# Surrogate-model predictions for possibly hypothetical materials (not simulated directly)

With ML-r2SCAN, we obtain for a single Mo ↔ Mg site swap in Mo$_3$MnMgO$_8$ in P6$_3$mc, #186 (charge: 0) a formation energy of a close antisite pair of 1.58 eV.

Calculations on Y and Sc on each other's sites in SmY2ScN4 in P4/mmm (charge: 0) with ML-r2SCAN yield a formation energy of a close antisite pair of -0.26 eV.

With ML-r2SCAN, we obtain for a single Ni ↔ Mn site swap in MnNi$_2$Se$_4$ in C2/m, #12 (charge: 0) a formation energy of a close antisite pair of 0.26 eV.

With ML-r2SCAN, we obtain for Ni and V on each other's sites in Ni3V2O8 in P21/c (charge: 0) a formation energy of a close antisite pair of 3.16 eV.

With ML-r2SCAN, we obtain for a single Ac ↔ Sr site swap in Ga$_3$AcSrO$_7$ in Cmm2, #35 (charge: 0) a formation energy of a close antisite pair of 0.20 eV.

Calculations on a single Ca ↔ Ba site swap in PtLaCa$_2$Ba in P4/mmm, #123 (charge: 0) with ML-r2SCAN yield a formation energy of a close antisite pair of 0.28 eV.

With ML-r2SCAN, we obtain for Al and La on each other's sites in LaAlO3 in Cmcm (charge: 0) a formation energy of a close antisite pair of 5.16 eV.

Calculations on B and Te on each other's sites in BTe in P63/mmc (charge: 0) with ML-r²SCAN+rVV10 yield a formation energy of a close antisite pair of 4.44 eV.